Estimates, from a fitted model

For each compound: ML-estimated band gap [eV]; ML-estimated thermal conductivity [W/(cm K)]; ML-estimated rigidity modulus [GPa]
TeO 2.18, 0.043, 24.0
Mg0.8Ni0.2Zn3O4 3.50, 0.12, 47.3
GaScMg3Te6 1.19, 0.011, 16.5
ZrAl2S5 2.46, 0.021, 34.7
monoclinic Al1.99Ga0.01O3 [#12] 7.44, 0.19, 122
GdLaO3 5.60, 0.021, 65
InP0.9Sb0.1 1.12, 0.14, 32.0
Na2ZnSc0.97In0.03F7 7.95, 0.018, 25.5